| formula | space group | system | theory | remark | result |
|---|---|---|---|---|---|
| C6H7ClBrNO4 | P-1, triclinic | - | ML-r2SCAN+rVV10 | - | formation energy -0.3 eV/atom |
| Ti0.68Al0.32Ox glass | - | - | ML-r2SCAN | a learned potential made the glass | static dielectric constant 22 |
| Sc4Se2Si | Cmcm, orthorhombic | (023) surface plane | ML-r2SCAN+rVV10 | - | work function 3.2 eV |
| LiSn2SbTeSe3 | P2/m | neutral Sn vacancy, Sn-rich | ML-r2SCAN | - | formation energy 0.4 eV |
| ordered CdTe0.75S0.25 | Pmn21, orthorhombic | - | ML-r2SCAN+rVV10 | - | mean electron effective mass 0.12 m_e |
| CuPd5V2 | P4/mmm, tetragonal | - | ML-r2SCAN | - | estimated band gap 0.0 eV |
| CoSiTe4 | Pnna, orthorhombic | - | ML-r2SCAN+rVV10 | - | shear modulus 19 GPa |
| NaLiNpO4 | Imma | Np vacancy, in the growth that favours it most | ML-r2SCAN with HSE06 band edges | further charges may be stable | formation energy with Fermi level in mid gap 6.2 eV |
| MgO4Sc2 | P4122, tetragonal | Li atom occupying a Mg lattice site, defect formation energy minimized over growth conditions | ML-r2SCAN with HSE06 band edges | further charges may be stable | formation energy with Fermi level in mid gap 0.1 eV |
| Ag2MgSe4Si | Pmn21, orthorhombic | Ag vacancy (V_Ag) diffusion, ion charge: 1, path: the easiest | ML-r2SCAN on a learned potential's paths | - | migration barrier 0.5 eV |
| FeMnS7Tb3 | P63, hexagonal | - | ML-r2SCAN | 4f levels left out | estimated band gap 1.0 eV |
| Rh (001)/ReB2 (10−10) stack | - | - | ML-r2SCAN+rVV10 | this method failed a lab check | work of separation 5.5 J/m² |
| Cs2TiMo3Se12 | I4/m | - | ML-r2SCAN | - | electronic permittivity by r2SCAN 9 |
| Fe0.78Ni0.12Y0.05Zr0.05 glass | - | - | ML-r2SCAN | a learned potential made the glass | density 7.5 g/cm³ |
| Ga2SiO5 | Pnnm | - | ML-r2SCAN | - | hole mass 5 m_e |
| Bi2In2KN3Ti8 | P4/mmm, tetragonal | - | ML-r2SCAN | - | shear modulus 33 GPa |
| Cu5O4Sc | P2/c, monoclinic | neutral missing Sc atom, Sc-rich | ML-r2SCAN | - | formation energy 9.2 eV |
| Sc6GaBi | P4/mmm | - | ML-HSE06 | - | estimated band gap 0.0 eV |
| In4Ga8Cu2RuPt9 | P1 | - | ML-PBEsol | - | phonon-limited resistivity at 300 K 23 μΩ cm |
| Ta2B (101) [I4/mcm]/Be2C (111) [Fm-3m] | - | - | ML-r2SCAN+rVV10 with HSE06 band edges | this method failed a lab check | electron barrier 1.0 eV |
| Cu3Hg2Mg6Sb16 | P-4m2, tetragonal | - | ML-r2SCAN | - | phonon-limited resistivity at 300 K 50 μΩ cm |
| I213 Hg3S2Cl2(100) on Pnnm PtO2(100) | - | - | ML-r2SCAN+rVV10 | this method failed a lab check | work of separation 1.4 J/m² |
| BeO2Zn | I-42d, tetragonal | - | ML-r2SCAN | - | bulk modulus 186 GPa |
| LaNiAu2 | Cmcm | - | ML-r2SCAN | - | phonon-limited resistivity at 300 K 33 μΩ cm |